These calculated values have been blurred a little, so none is exact

Within approximate HSE06, an O vacancy beside S at an O site in m-HfO2 (remark: a level of S_O–v_O may be missing) is found to have a binding energy (positive if they attract) (between neutral defects) of -0.14 eV.
Within approximate HSE06, In on Zn's site next to N on O's site in B4 ZnO is found to have a defect-pair binding energy for In_Zn(+1) + N_O(-1) → In_Zn–N_O(0) of 1.08 eV.
The nearest-neighbour configuration of an interstitial O atom and Al on the Si sublattice in diamond cubic Si (space group Fd-3m) was studied in approximate HSE06, where its charge-neutral pair binding energy equals 0.29 eV.
Within approximate HSE06, W on Mo's site next to a vacancy of S in bulk 2H-MoS2 is found to have a binding energy (positive if they attract) (W_Mo(0) + v_S(-1) → W_Mo–v_S(-1)) of 0.26 eV.
A complex of the C vacancy and a missing Si atom in 4H-SiC was studied in approximate HSE06 (remark: v_Si(-4) may not be converged; v_Si can rearrange into a lower defect), where its pair binding energy for a Fermi level at the conduction band's bottom equals 2.38 eV.
W on Hf's site next to a vacancy of Hf in HfZrO4 (space group Pc) (an ordered alloy) was studied in approximate HSE06 (remark: W_Hf–v_Hf(-5) may not be converged; W_Hf–v_Hf can rearrange into a lower defect; v_Hf can rearrange into a lower defect; a level of W_Hf–v_Hf may be missing), where its complex binding energy for total charge -5 equals 0.04 eV.
Within approximate HSE06, a C atom occupying a B site next to an extra, interstitial H atom in cubic BN is found to have a complex binding energy for total charge -2 of 2.15 eV.
The Ge_Al-O_i complex in α-Al2O3 (space group R-3c) was studied in approximate HSE06, where its charge-conserving binding energy for Ge_Al(+1) + O_i(-2) → Ge_Al–O_i(-1) equals 0.77 eV.
Within approximate HSE06, Cl at a site normally held by S paired with Cl on the S sublattice at nearest-neighbour distance in zinc-blende ZnS (remark: the host may rearrange around Cl_S–Cl_S(0)) is found to have a binding energy (positive if they attract) (between neutral defects) of 0.97 eV.
Within approximate HSE06, the Be_In-C_P pair in ZB InP (remark: Be_In–C_P(+3) has rearranged away from the named sites) is found to have a binding energy (positive if they attract) (Be_In(-1) + C_P(-1) + 5 h⁺ → Be_In–C_P(+3)) of 1.11 eV.
B on Si's site next to F on O's site in HfSiO4 (space group I41/amd) was studied in approximate HSE06, where its binding energy with pair and constituents neutral equals 6.72 eV.
Within approximate HSE06, one Sr atom in place of a host Zr atom in the first coordination shell of the La_Zr substitutional defect in monoclinic ZrO2 (remark: the host may rearrange around La_Zr–Sr_Zr(0); the host may rearrange around Sr_Zr(0)) is found to have a binding energy associated with La_Zr(0) + Sr_Zr(0) → La_Zr–Sr_Zr(0) of 0.83 eV.
Within approximate HSE06, the F_O-Sn_Si complex in α-quartz SiO2 is found to have a binding energy when E_F lies at the valence band's top of 0.63 eV.
Within approximate HSE06, one S atom in place of a host Ge atom in the first coordination shell of the V_Ge defect in diamond-cubic Ge (space group Fd-3m) is found to have an energy released by the reaction S_Ge(+1) + v_Ge(-2) → S_Ge–v_Ge(-1) of 2.27 eV.
Within approximate HSE06, the In_Ga-V_N complex in wurtzite GaN is found to have a binding energy with the Fermi level at the conduction band's bottom of 1.01 eV.
Within approximate HSE06, the Ga_As-Zn_Ga pair in zinc-blende GaAs (space group F-43m) is found to have a reaction energy gain for Ga_As(-1) + Zn_Ga(-1) → Ga_As–Zn_Ga(-2) of -0.12 eV.